Estimates, from a fitted model

# ML-estimated Debye temperature θ_D [K]
P-3m1 Ge2CdAs2 | 241
Ba0.425Eu0.425Ni4As12 | 321
DyRh6P4 (P-6m2, #187) | 353
SOs4Ge12 | 340
Y3In5GeS13 | 275
LiCd4P3 | 267
Si3Ru7 | 426
Hf5Nb2Sn14 | 258
Sb3AsS6 | 213
Al8Co17Cr17Cu8Mn17Na33 | 282
V0.64Ta1.36Al20.2 | 419
GdNi2.8Fe0.2 | 297
CaPtSb | 243
EuNi2Sn2 | 218
TiC2 | 858
Lu4InNi2Ge4 | 286
RbAgZrTe3 | 145
SrGa0.43Al0.57Ge | 283
BeNi3N | 384
GaBaMgO4 | 399
MnP2F12 | 221
BaAg2GeSe2S2 | 186
MgScPd2 | 264
TmAs5 | 268